Surrogate-model predictions

HfZrO$_4$ (HZO) (Pc), (Ti$_\text{Zr}$ + W$_\text{Hf}$) complex, long-range-ordered alloy
functional: surrogate HSE06
remark: shallow levels aren't counted
(+2/+1) CTL above the VBM: 3.16 eV

monoclinic HfO2 (P21/c), interstitial Co next to interstitial H
functional: ML-HSE06
remark: shallow levels aren't counted
(-1/-2) CTL above the VBM: 5.31 eV